Surrogate-model predictions

- silicon, Ge_Si-V_Si complex: ML-estimated HSE06 (remark: shallow levels aren't counted) transition level below conduction band (-1/-2) 0.1 eV
- SrTiO3 (I4/mcm), mobile interstitial P [-1], tetragonal: ML-r2SCAN migration barrier 1.17 eV
- zinc-blende InP (F-43m), single Y atom replacing In and a vacant P site side by side: ML-HSE06 binding energy (positive if they attract) (between neutral defects) 0.43 eV
- wurtzite AlN (P63mc), Ti atom occupying an Al site beside C at an Al site: estimated HSE06 binding energy (attraction positive) for C_Al(-3) + Ti_Al(-1) → C_Al–Ti_Al(-4) 1.01 eV
- 3C-SiC (F-43m), N on C's site next to Se on Si's site: ML-predicted HSE06 pair binding energy (N_C(+1) + Se_Si(+1) + e⁻ → N_C–Se_Si(+1)) 0.75 eV
- wurtzite GaN (P63mc), Ga monovacancy in the first coordination shell of interstitial Cu: surrogate HSE06 reaction energy gain for v_Ga(-1) + Cu_i(+1) → v_Ga–Cu_i(0) 3.58 eV
- β-Si3N4, As on N's site next to interstitial C: ML-predicted HSE06 (remark: shallow levels aren't counted) +1/0 charge-state transition energy above the VBM 2.04 eV
- rhombohedral LaAlO3, complex of substitutional Be on the La sublattice and P on the O site: ML-predicted HSE06 fixed-charge binding energy (q = 0) 1.72 eV
- α-quartz SiO2, Ga substituting for Si as a nearest neighbour of one Sc atom in place of a host Si atom: ML-estimated HSE06 neutral-state association energy 0.8 eV
- zinc-blende GaAs, interstitial C beside a Ca_Ga substitution: ML-predicted HSE06 fixed-charge binding energy for Ca_Ga(-1) + C_i(0) → Ca_Ga–C_i(-1) 0.42 eV
- WC-type TaN, Au on N moving with a neighbouring V_N: estimated r2SCAN kinetic barrier to long-range diffusion 5.05 eV
- bulk hexagonal BN, N on B's site next to Si on B's site: surrogate HSE06 (remark: shallow levels aren't counted) ε(+2/+1) measured down from the conduction band edge 5.01 eV
- bulk 2H-WS2, Sb occupying one W site and the Ti-on-W substitution on neighbouring sites: ML-predicted HSE06 pair binding energy (Sb_W(-1) + Ti_W(-1) → Sb_W–Ti_W(-2)) -0.44 eV
- cubic BAs, O atom at an interstitial site beside W on the B site: estimated HSE06 charge-neutral pair binding energy 0.46 eV
- rock-salt MgO, Y substituting for Mg directly beside a single Fe interstitial: ML-HSE06 neutral-state association energy 0.53 eV
- β-Ga2O3, Sb at a site normally held by Ga next to the F interstitial: estimated HSE06 (remark: shallow levels aren't counted) depth of the +1/-1 level below the CBM 0.49 eV
- theta-Al2O3, silver on the aluminum site paired with substitutional titanium on the aluminum sublattice: estimated HSE06 binding energy (positive if they attract) (between neutral defects) 3.1 eV
- bixbyite In2O3, As_O-H_i pair: ML-estimated HSE06 (remark: shallow levels aren't counted) transition level below conduction band (+4/+2) 1.4 eV
- quartz-type GeO2, 1NN complex of the Li_i defect with the Ge_i defect: ML-estimated HSE06 (remark: shallow levels aren't counted) thermodynamic +1/-1 level above the valence band 4.99 eV
- ZrO2 (P42/nmc), W in interstitial configuration [+6], tetragonal: ML-predicted HSE06 migration barrier 2.92 eV
- Hf0.5Zr0.5O2 in hafnia's polar orthorhombic form, with Hf and Zr in alternate (001) planes, interstitially diffusing Ta in charge state +3: ML-estimated r2SCAN rate-limiting migration barrier 2.18 eV
- GaP (F-43m), Ag migration by the vacancy mechanism, zinc-blende, on Ga's site, paired with a vacancy of Ga, charge -5: surrogate HSE06 migration barrier 2.05 eV
- monoclinic HfO2, nearest-neighbour pair of a single O interstitial and a single Mn atom replacing Hf: ML-HSE06 binding energy (positive if they attract) (Mn_Hf(-1) + O_i(0) → Mn_Hf–O_i(-1)) 0.59 eV
- rutile TiO2, complex of one Mn atom in place of a host Ti atom and substitutional Ni on the Ti site at nearest-neighbour separation: surrogate HSE06 binding energy (positive if they attract) (Mn_Ti(+1) + Ni_Ti(0) → Mn_Ti–Ni_Ti(+1)) 0.19 eV
- SiGe (F-43m), +1 state of the S interstitial, ordered zinc-blende: ML-predicted r2SCAN activation energy for migration 1.33 eV
- zircon-type HfSiO4, Sb_Si-V_Si pair: ML-predicted HSE06 binding energy with pair and constituents neutral 3.91 eV
- Si2N2O (Cmc21), +2 state of the interstitial Pd atom, orthorhombic: estimated r2SCAN diffusion barrier 0.67 eV
- C (Fd-3m), nearest-neighbor pair of Sn replacing a C atom and a Li_C substitution: ML-predicted HSE06 pair binding energy for a Fermi level at the valence band's top 5.94 eV
- InGaZnO4 (P2/m), Al_In-Li_Zn pair, an ordered alloy: ML-estimated HSE06 reaction energy gain for Al_In(0) + Li_Zn(-1) → Al_In–Li_Zn(-1) 0.03 eV
- rock-salt TiC, vacancy-mediated Zn_C (V_C partner): ML-r2SCAN kinetic barrier to long-range diffusion 4.72 eV
- ZnS (F-43m), substitutional Al on the Zn sublattice diffusing with a Zn vacancy carrying total charge -1, zinc-blende: ML-predicted r2SCAN migration barrier 1.63 eV
- cubic Y2O3 (Ia-3), interstitial Ni beside Ge replacing an Y atom: ML-HSE06 (remark: shallow levels aren't counted) transition level above valence band (+1/-1) 3.65 eV